Machine-learning estimates, not calculations

ZnTe in F-43m, migration of interstitial silicon, zinc-blende, charge +2 | surrogate r2SCAN | long-range migration barrier 0.68 eV